Formula & Symmetry & Functional & Result \\
\hline
bismuth telluride (Bi₂Te₃) & P3̄m1 & ML-r2SCAN & electronic band gap at the r2SCAN level without SOC 0.85 eV \\
InPaCs₄P₂S₁₅ & Cc & ML-DD-r²SCANH with spin-orbit coupling & offset of the lowest direct gap above the band gap computed with DD-r²SCANH 0.018 eV \\
Y-Ni-Ag-Sn compound Y₂NiAgSn & P2/m & ML-r2SCAN & stiffness coefficient c13 58 GPa \\
cesium magnesium rhodium fluoride CsMgRhF₆ & P1̄ & ML-r2SCAN & electronic band gap at the r2SCAN level without SOC 2.26 eV \\
Rb2GeP2 & Ibam & ML-r²SCAN + spin-orbit coupling & VB spin splitting 0.00 meV \\
scandium zirconium telluride Sc₂ZrTe₄ & C2/m & ML-r²SCAN+rVV10 & stiffness coefficient c66 33.4 GPa \\
Co3IrAg12 & P4/mmm & ML-r2SCAN & largest intraband plasma frequency 5.07 eV \\
titanium nickel phosphide TiNiP & P6̄2m & ML-r2SCAN & unscreened plasma energy of the conduction electrons 2.26 eV \\